Values estimated by a neural network for real and hypothetical materials (not calculations):

Formula & Space group & Case & Theory & Vacuum work function [eV] \\
\hline
intermetallic Ti3Co5 (010) & Cmmm & - & ML-r2SCAN & 4.3 \\
intermetallic V5Hg3 (211) & I4/mcm & - & ML-r2SCAN & 4.1 \\
TiGeGa2 & P4/mmm & (111) surface & ML-r²SCAN+rVV10 & 4.4 \\
intermetallic Ni6CdSn (331) & Fm-3m & - & ML-r2SCAN & 4.3 \\
intermetallic Cu2Sc5 (001) & C2/c & - & ML-r2SCAN & 3.3 \\
hafnium tantalum silicide Hf3Ta2Si3 & P6_3/mcm & (0001)-oriented surface & ML-PBEsol & 3.7 \\
intermetallic Zr2Pt (332) & I4/mcm & - & ML-r2SCAN & 3.9 \\
intermetallic Au6Al2Sn (11-2) & C2/m & - & ML-r2SCAN & 4.7 \\
palladium platinum telluride PdPt3Te8 & C2/m & (010)-oriented surface & ML-RPBE & 4.6 \\
thallium ytterbium sulfide TlYbS2 & R-3m & (10-14)-oriented surface & ML-r²SCAN+rVV10 & 5.1 \\
praseodymium titanium nickel arsenide PrTi2NiAs3 & Cmcm & (010)-oriented surface & ML-r2SCAN & 3.8 \\
TiW2Co & Fm-3m & (110) surface & ML-PBEsol & 4.6 \\